Properties predicted by machine learning for real and hypothetical materials (not calculations).

Mg₆SiO₈ (Fm-3m), point defect V_O / an ML model of the study of a defect (r2SCAN, against HSE06's band edges) (remark: further charges may be stable) / defect formation energy E_f (E_F at midgap, most favorable chemical potentials): 2.27 eV
TiPt₇Se₂O₁₄ (Pbcn) / ML-r²SCAN / bulk modulus B: 173 GPa
Zn3MoO5 (C2/m), neutral O vacancy, O-rich / ML-r²SCAN / defect formation energy: 4.15 eV
V₃CrAl (R-3) / ML-r²SCAN / predicted electronic band gap: 0.00 eV
CaGa₃Al₂ (Imma) / ML-r²SCAN / shear modulus: 22.7 GPa
EuZr4(PO4)6 (R-3) / ML-r2SCAN+U / high-frequency dielectric constant: 2.97
La35In17BiRh11 (P4/mmm) / ML-r2SCAN+rVV10 / predicted electronic band gap: 0.00 eV
PbTiO3/NaNbO3 on LSAT(001) / an ML model of a dielectric-dependent hybrid+SOC (remark: this method failed a lab check) / CBO (NaNbO₃ relative to PbTiO₃): -0.21 eV